Q: What does ML-r2SCAN give for TiIn6CuBiN (Fmmm)?
A: The permittivity at 633 nm (ε1) is -13.3.

Q: What does ML-r2SCAN give for Zr2CAs (R-3m)?
A: The permittivity at 633 nm (ε1) is 9.0.

Q: What does ML-r²SCAN+rVV10 give for Ba4Ca3AgAs4F2 (P4/mmm)?
A: The permittivity at 633 nm (ε1) is 10.3.

Task: estimate the ML-r²SCAN+rVV10 result for barium silver nitride (Ba8AgN2) (C2/m).
Answer: permittivity at 633 nm (ε1) 0.8